Estimated by a model fitted to DFT

- MoO₃ (100) deposited on ZnSb (100): ML-estimated r2SCAN+rVV10 work of separation 0.3 J m-2
- FePt (001) deposited on NiGe (101): ML-estimated r2SCAN+rVV10 work of separation 4 J m-2
- Co₂Si (001) deposited on HfTe₃ (001): ML-estimated r2SCAN+rVV10 work of separation 1.3 J m-2
- P63mc ZnS(10-10) on Pm-3m KMgF3(100): ML-estimated r2SCAN+rVV10 work of separation 0.5 J m-2
- Zr₅Al₃C (101̄0) deposited on Y₂BiO₂ (001): ML-estimated r2SCAN+rVV10 work of separation 2.2 J m-2
- Y₂Ti₂O₇ (100) deposited on MgTe₂ (100): ML-estimated r2SCAN+rVV10 work of separation 0.9 J m-2
- Cr₃C₂ (001) deposited on TiB (001): ML-estimated r2SCAN+rVV10 work of separation 4.9 J m-2
- Ti₂AlC (0001) deposited on NbB (010): ML-estimated r2SCAN+rVV10 work of separation 4.1 J m-2